In place of calculations or measurements, all entries below give a machine-learned model's estimate of what the named method would yield. Some random noise has been added.

For reference, the ML-estimated HSE06 neutral binding energy (referenced to the two isolated neutral defects, positive if pairing is favoured) for SiGe, ordered as zinc blende (the real alloy is random) with a single Au atom replacing Si sitting right next to one Mn atom in an interstitial position is 1.6 eV.
Question: For the nearest-neighbour configuration of an extra Fe atom between lattice sites and Pd at a site normally held by Si in silicon, what is the complex binding energy (sum of the two neutral formation energies minus that of the neutral pair) in ML-estimated HSE06? Answer: 2.09 eV.
For Cl occupying one Si site immediately neighbouring one Sc atom in an interstitial position in Si (Fd-3m), we find the ML-estimated HSE06 binding energy (separated minus paired, all defects neutral) to be about 2.3 eV.
In the case of the nearest-neighbour configuration of substitutional Zr on the Si site and an interstitial Ni atom in silicon, the complex binding energy (sum of the two neutral formation energies minus that of the neutral pair) from ML-estimated HSE06 is 1.7 eV.
With exchange and correlation described by ML-estimated HSE06, the neutral-pair binding energy for a defect pair in Si (Fd-3m) with an extra Ni atom between lattice sites next to the Cu interstitial is 0.4 eV.
Next is the nearest-neighbour pair of interstitial H and Na at a site normally held by Ge in SiGe (F-43m), where ML-estimated HSE06 puts the defect-pair binding energy (all species neutral, positive for attraction) at about 2.6 eV.
ML-estimated HSE06 predicts the overall binding energy for a dopant-vacancy complex of composition Mg2Te2V in Ge (remark: all defects neutral) to be 6.9 eV.
Note on a vacancy whose nearest neighbours include one S and two As in Ge: total complex binding energy (summed formation energies of the neutral constituents minus that of the neutral cluster) with ML-estimated HSE06 is 5.23 eV.
ML-estimated HSE06 | the complex formed when interstitial O joins the vacancy-dopant cluster C2V in germanium (remark: all defects neutral) | interstitial-to-cluster binding energy | 2.5 eV
What does ML-estimated HSE06 give for the complex binding energy (sum of the two neutral formation energies minus that of the neutral pair) of Be at a site normally held by Ge immediately neighbouring a single Sr atom replacing Ge in germanium? 1.5 eV.
Note on an extra Nb atom between lattice sites trapped by a vacancy with one Mg on neighbouring lattice sites in Ge (remark: all defects neutral): interstitial-to-cluster binding energy with ML-estimated HSE06 is about 2.51 eV.
As for a single Se atom replacing Si and Hf occupying one Si site side by side in SiGe, ordered as zinc blende (the real alloy is random) (remark: all defects neutral), the defect-pair binding energy with ML-estimated HSE06 comes out at 0.41 eV.
